Formula & Space group & Functional & Result \\
\hline
BaZrIn3 & Pnma, orthorhombic & ML-r²SCAN & ρλ figure of merit along the worst transport axis 52 ×10⁻¹⁶ Ω m² \\
Sc2Te2As2O13 & P-1, triclinic & ML-r²SCAN & vl 5.06 km/s \\